ML-HSE06 gives triclinic MgOF (#1) a formation energy per atom of -2.70 eV per atom. ML-r²SCAN gives monoclinic YCrGeO$_5$ (#15) a formation energy per atom of -2.70 eV per atom. ML-r²SCAN gives hexagonal HfSc$_4$N$_5$ (#194) a formation energy per atom of -2.14 eV per atom. ML-r²SCAN predicts that orthorhombic CdInSi (#63) has a formation energy per atom of 0.14 eV per atom. ML-r²SCAN gives trigonal TiB$_6$ (#164) a formation energy per atom of -0.26 eV per atom. ML-r²SCAN+U predicts that Zn2Co3NiAg3F18 (C2/c) has a formation energy per atom of -2.05 eV per atom. ML-r²SCAN predicts that tetragonal Zr$_5$Ga$_{10}$Ag$_3$Pt$_2$ (#139) has a formation energy per atom of -0.56 eV per atom. ML-r²SCAN gives YSc16Cu5Ni15Pd3 (Imm2) a formation energy per atom of -0.47 eV per atom.